Estimated by a model fitted to DFT

film of YPt2(110) on Nb3Pt(110) by ML-estimated r2SCAN+rVV10 -> work of separation 4.81 J/m²